Estimates for ideal, clean interfaces

Formula; Functional; Remark; W_sep [J/m2]
TiO(20-1) [C2/m]/PbF4(001) [I4/mmm] interface; estimated r²SCAN+rVV10; this method failed a lab check: work of separation; 6.9
Pd5B2(100) [C2/c]/ScTaO4(110) [P2/c] interface; estimated r²SCAN+rVV10; this method failed a lab check: work of separation; 1.1
Rh(111) [Fm-3m]/MoO2(101) [P42/mnm] interface; estimated r²SCAN+rVV10; -; 2.6
Ir(100) [Fm-3m]/Pt(100) [Fm-3m] interface; estimated r²SCAN+rVV10; -; 6
CuAl2(110) [I4/mcm]/SnS2(0001) [P-3m1] interface; estimated r²SCAN+rVV10; this method failed a lab check: work of separation; 2
Pm-3m NdCd(111) on P4/mmm MnIr(112); estimated r²SCAN+rVV10; -; 3.3
TaN(100) [Fm-3m]/GeO2(100) [P42/mnm] interface; estimated r²SCAN+rVV10; this method failed a lab check: work of separation; 2.4
Ti2O(01-11) [P-3m1]/CoAl2O4(100) [Fd-3m] interface; estimated r²SCAN+rVV10; this method failed a lab check: work of separation; 3.2
Ag(110) [Fm-3m]/Cu2HgSiTe4(110) [I-42m] interface; estimated r²SCAN+rVV10; this method failed a lab check: work of separation; 1.2
P-3m1 La2O2S(0001) on Fd-3m C(110); estimated r²SCAN+rVV10; -; 1.7
IrO2(101) [P42/mnm]/BaHBr(001) [P4/nmm] interface; estimated r²SCAN+rVV10; this method failed a lab check: work of separation; 1.1
NbP(103) [I41md]/ScVO4(101) [I41/amd] interface; estimated r²SCAN+rVV10; this method failed a lab check: work of separation; 0.7
Pt3Te4(0001) [R-3m]/Ni3N(11-21) [P6322] interface; estimated r²SCAN+rVV10; -; 1.7
I-42d AgGaS2(110) on P-3m1 MgCl2(0001); estimated r²SCAN+rVV10; -; 0.2
Sn(110) [I41/amd]/ThIr5(10-10) [P6/mmm] interface; estimated r²SCAN+rVV10; -; 2.8
PtSi(011) [Pnma]/Sn(101) [I41/amd] interface; estimated r²SCAN+rVV10; -; 1.6
P-1 HfZrO4(101) [baddeleyite (-101)] on R-3m CdCN2(01-12); estimated r²SCAN+rVV10; -; 1.5
AuSn(10-11) [P63/mmc]/TbTe(100) [Fm-3m] interface; estimated r²SCAN+rVV10; -; 1.4
SnS2(0001) [P-3m1]/Ga2AsP(112) [P-4m2] [zincblende (110)] interface; estimated r²SCAN+rVV10; -; 0.2
Fm-3m Pd(111) on P63/mmc Be(0001); estimated r²SCAN+rVV10; -; 4.7
Rb2Se(111) [Fm-3m]/CaHI(001) [P4/nmm] interface; estimated r²SCAN+rVV10; -; 0.2
MgAg(110) [Pm-3m]/HfO2(001) [P42/nmc] interface; estimated r²SCAN+rVV10; this method failed a lab check: work of separation; 1.1
Mo2N(001) [I41/amd]/FeAl6(100) [Cmcm] interface; estimated r²SCAN+rVV10; -; 3.1
Pt2Si(101) [I4/mmm]/Zr2Ni(110) [I4/mcm] interface; estimated r²SCAN+rVV10; -; 4.1
La2O3(0001) [P-3m1]/CaCd2As2(0001) [P-3m1] interface; estimated r²SCAN+rVV10; -; 0.5
PtSi(100) [Pnma]/CaAgP(0001) [P-62m] interface; estimated r²SCAN+rVV10; this method failed a lab check: work of separation; 1.7
TaO2(110) [P42/mnm]/W(100) [Im-3m] interface; estimated r²SCAN+rVV10; -; 2.8
P4/mmm CoPt(001) on Fm-3m ScSe(100); estimated r²SCAN+rVV10; -; 2.6
NbGa3(001) [I4/mmm]/YGa2(10-11) [P6/mmm] interface; estimated r²SCAN+rVV10; -; 2.5
NdHg(100) [Pm-3m]/MgO(100) [Fm-3m] interface; estimated r²SCAN+rVV10; this method failed a lab check: work of separation; 0.8
I4/mmm In(110) on I4/mcm Mo5Ge3(100); estimated r²SCAN+rVV10; -; 1.8
Co2AlSi2(01-11) [P-3m1]/PbSe(100) [Fm-3m] interface; estimated r²SCAN+rVV10; this method failed a lab check: work of separation; 0.9